- MgTc in contact with a-Al2O3: ML-r2SCAN meta-GGA (remark: a learned potential made the glass) unrelaxed work of separation 1.69 J/m²
- Sc3Be in contact with a-Al2O3: ML-r2SCAN meta-GGA (remark: a learned potential made the glass) unrelaxed work of separation 4.33 J/m²
- OsMo in contact with a-Al2O3: ML-r2SCAN meta-GGA (remark: a learned potential made the glass) unrelaxed work of separation 2.33 J/m²
- crystalline Mo3WC4 in contact with a-Al2O3: ML-r2SCAN meta-GGA (remark: a learned potential made the glass) unrelaxed work of separation 0.88 J/m²
- crystalline Os3ZrC4 in contact with a-HfO2, with 2 O/nm² at the interface: ML-r2SCAN meta-GGA (remark: a learned potential made the glass) unrelaxed work of separation 3.06 J/m²
- NiHf on amorphous SiO2: ML-r2SCAN meta-GGA (remark: a learned potential made the glass) unrelaxed work of separation 2.25 J/m²
- crystalline Pt3MoC4 in contact with a-Al2O3: ML-r2SCAN meta-GGA (remark: a learned potential made the glass) unrelaxed work of separation 1.40 J/m²
- Pd3Zr in contact with a-SiO2: ML-r2SCAN meta-GGA (remark: a learned potential made the glass) unrelaxed work of separation 0.74 J/m²
- MoY in contact with a-HfO2: ML-r2SCAN meta-GGA (remark: a learned potential made the glass) unrelaxed work of separation 3.38 J/m²
- largely disordered Zn3Pt on amorphous ZrO2 with 4.5 O/nm² between them: ML-r2SCAN meta-GGA (remark: a learned potential made the glass) unrelaxed work of separation 3.26 J/m²
- crystalline NbWC2 in contact with a-ZrO2, with 7 O/nm² at the interface: ML-r2SCAN meta-GGA (remark: a learned potential made the glass) unrelaxed work of separation 2.63 J/m²
- GaMo in contact with a-HfO2, with 7 O/nm² at the interface: ML-r2SCAN meta-GGA (remark: a learned potential made the glass) unrelaxed work of separation 2.61 J/m²
- crystalline Sc in contact with a-Al2O3: ML-r2SCAN meta-GGA (remark: a learned potential made the glass) unrelaxed work of separation 4.69 J/m²
- Os in contact with a-HfSiO4: ML-r2SCAN meta-GGA (remark: a learned potential made the glass) unrelaxed work of separation 1.08 J/m²
- BaZr in contact with a-HfSiO4: ML-r2SCAN meta-GGA (remark: a learned potential made the glass) unrelaxed work of separation 2.39 J/m²
- crystalline Hf3WN4 in contact with a-ZrO2, with 4.5 O/nm² at the interface: ML-r2SCAN meta-GGA (remark: a learned potential made the glass) unrelaxed work of separation 5.53 J/m²
- crystalline Ti3Os in contact with a-Al2O3, with 7 O/nm² at the interface: ML-r2SCAN meta-GGA (remark: a learned potential made the glass) unrelaxed work of separation 2.90 J/m²
- largely disordered LaNb in contact with a-ZrO2: ML-r2SCAN meta-GGA (remark: a learned potential made the glass) unrelaxed work of separation 4.09 J/m²
- PbAl in contact with a-ZrO2: ML-r2SCAN meta-GGA (remark: a learned potential made the glass) unrelaxed work of separation 1.26 J/m²
- largely disordered ZrSn in contact with a-ZrO2, with 4.5 O/nm² at the interface: ML-r2SCAN meta-GGA (remark: a learned potential made the glass) unrelaxed work of separation 3.59 J/m²
- Ru3Mg in contact with a-SiO2: ML-r2SCAN meta-GGA (remark: a learned potential made the glass) unrelaxed work of separation 1.44 J/m²
- Pt3Nb in contact with a-Al2O3: ML-r2SCAN meta-GGA (remark: a learned potential made the glass) unrelaxed work of separation 1.69 J/m²
- Bi3Ba on amorphous HfSiO4: ML-r2SCAN meta-GGA (remark: a learned potential made the glass) unrelaxed work of separation 1.11 J/m²
- Nb3Rh in contact with a-HfO2: ML-r2SCAN meta-GGA (remark: a learned potential made the glass) unrelaxed work of separation 2.95 J/m²
- crystalline Nb3ScC4 on amorphous HfO2: ML-r2SCAN meta-GGA (remark: a learned potential made the glass) unrelaxed work of separation 1.90 J/m²
- Ti3Pt on amorphous Al2O3 with 4.5 O/nm² between them: ML-r2SCAN meta-GGA (remark: a learned potential made the glass) unrelaxed work of separation 3.01 J/m²
- crystalline Cd3MoN4 in contact with a-HfSiO4, with 2 O/nm² at the interface: ML-r2SCAN meta-GGA (remark: a learned potential made the glass) unrelaxed work of separation 1.80 J/m²
- crystalline Ti3HfC4 in contact with a-ZrO2, with 2 O/nm² at the interface: ML-r2SCAN meta-GGA (remark: a learned potential made the glass) unrelaxed work of separation 4.56 J/m²
- Ga3In in contact with a-HfSiO4: ML-r2SCAN meta-GGA (remark: a learned potential made the glass) unrelaxed work of separation 0.37 J/m²
- BaRu in contact with a-HfO2, with 7 O/nm² at the interface: ML-r2SCAN meta-GGA (remark: a learned potential made the glass) unrelaxed work of separation 2.56 J/m²
- Ir3Lu in contact with a-ZrO2: ML-r2SCAN meta-GGA (remark: a learned potential made the glass) unrelaxed work of separation 3.36 J/m²
- YCd in contact with a-Al2O3: ML-r2SCAN meta-GGA (remark: a learned potential made the glass) unrelaxed work of separation 2.79 J/m²